Estimated by a model fitted to DFT

formula; space group; system; method; result
SiC; F-43m; Mg migration by the vacancy mechanism, 3C, on C's site, paired with a vacancy of C, charge -4; ML-predicted r2SCAN; long-range migration barrier 4.7 eV
wurtzite ZnO; -; Br substituting O and migrating via a O vacancy in the +3 charge state; estimated r2SCAN; activation energy for migration 1.61 eV
Sc2O3; -; Ba(i), q = +2, bixbyite; estimated r2SCAN; migration enthalpy 2.1 eV